Surrogate-model predictions

Pnnm In4Se3(010) on P4/nmm ThOSe(001) / ML-predicted r²SCAN+rVV10 / interfacial work of separation 0.36 J/m²
Cu(111) on Sr-ended SrSnO3(010) (orthorhombic perovskite structure) / ML-predicted r²SCAN+rVV10 (remark: this method failed a lab check: a work of adhesion's change between two substrates) / interfacial work of separation 1.07 J/m²
Fm-3m TiC(100) on F-43m TiNiSn(110) / ML-predicted r²SCAN+rVV10 (remark: this method failed a lab check: work of separation) / interfacial work of separation 2.55 J/m²
cubic Fe (100) on a hexagonal Ti (101̄0) substrate / ML-predicted r²SCAN+rVV10 / interfacial work of separation 5.22 J/m²